Estimates for ideal, clean interfaces

{"compound": "I-42d ZnSnP2(110) on Pnnm InS(100)", "method": "ML-r²SCAN+rVV10", "work of separation [J m-2]": 0.57}
{"compound": "TaB₂(0001)/ZrMo₂(111)", "method": "ML-r²SCAN+rVV10", "work of separation [J m-2]": 6.6}
{"compound": "TiSe₂(0001)/Ag₂MoO₄(110)", "method": "ML-r²SCAN+rVV10", "remark": "this method failed a lab check: work of separation", "work of separation [J m-2]": 0.5}
{"compound": "Ti₅Se₄(110)/GaAs(110)", "method": "ML-r²SCAN+rVV10", "remark": "this method failed a lab check: work of separation", "work of separation [J m-2]": 0.59}